Bi2Cr5Lu3Sr2O17's room-temperature ML-estimated shear sound velocity is 3.51 km·s⁻¹.